Estimated by a model fitted to DFT

## cubic LaBi(100)/tetragonal Ba3SiO5(001) interface
ML-predicted r2SCAN+rVV10 results
remark: this method failed a lab check: work of separation
work of separation per unit area: 0.73 J/m^2

## tetragonal MnPt(110)/orthorhombic LaRh(001) interface
ML-predicted r2SCAN+rVV10 results
work of separation per unit area: 2.83 J/m^2

## Li(110) coating on VSi2(0001) (C40 type)
ML-predicted r2SCAN+rVV10 results
remark: this method has passed no lab check, and failed one on pairs that react
interface separation energy: 1.8 J/m^2

## tetragonal BaHI(001)/rhombohedral RbSmO2(10-14) interface
ML-predicted r2SCAN+rVV10 results
work of separation per unit area: 0.23 J/m^2

## orthorhombic LaInO3(100)/tetragonal MgGeAs2(110) interface
ML-predicted r2SCAN+rVV10 results
work of separation per unit area: 1.36 J/m^2

## tetragonal Ti5Si4(100)/tetragonal Ti2N(110) interface
ML-predicted r2SCAN+rVV10 results
work of separation per unit area: 3.87 J/m^2

## tetragonal CuAl2(110)/cubic Ta(111) interface
ML-predicted r2SCAN+rVV10 results
work of separation per unit area: 4.62 J/m^2

## Ca(111) coating on ThO2(110) (fluorite type)
ML-predicted r2SCAN+rVV10 results
remark: this method failed a lab check: a work of adhesion's change between two substrates
interface separation energy: 1.04 J/m^2

## hexagonal Nb2AlC(0001)/hexagonal Hf(0001) interface
ML-predicted r2SCAN+rVV10 results
work of separation per unit area: 4.89 J/m^2

## P3121 IrGe4(10-11) on Ccce AuSn4(010)
ML-predicted r2SCAN+rVV10 results
work of separation per unit area: 1.12 J/m^2

## Pm-3m NbO(100) on Pm-3m ZrRu(110)
ML-predicted r2SCAN+rVV10 results
work of separation per unit area: 3.76 J/m^2

## cubic LiTl(100)/tetragonal ZrO2(100) interface
ML-predicted r2SCAN+rVV10 results
remark: this method failed a lab check: work of separation
work of separation per unit area: 1.69 J/m^2

## cubic Th(111)/TaN(10-11) (P-62m) interface
ML-predicted r2SCAN+rVV10 results
work of separation per unit area: 3.34 J/m^2

## hexagonal RhTe(10-11)/hexagonal Ta2AlC(0001) interface
ML-predicted r2SCAN+rVV10 results
work of separation per unit area: 3.85 J/m^2

## tetragonal MoO2(001)/monoclinic Ga4GeO8(001) interface
ML-predicted r2SCAN+rVV10 results
remark: this method failed a lab check: work of separation
work of separation per unit area: 1.09 J/m^2

## P6/mmm SrPd5(10-10) on P-62m TaN(10-10)
ML-predicted r2SCAN+rVV10 results
work of separation per unit area: 4.25 J/m^2